{"formula": "AgAu₃InGa", "sg": "R3̄m, rhombohedral", "xc": "ML-r²SCAN", "longitudinal acoustic velocity [km/s]": 3.0}
{"formula": "MnSiSc₆", "sg": "P4/mmm, tetragonal", "xc": "ML-r²SCAN", "longitudinal acoustic velocity [km/s]": 5.9}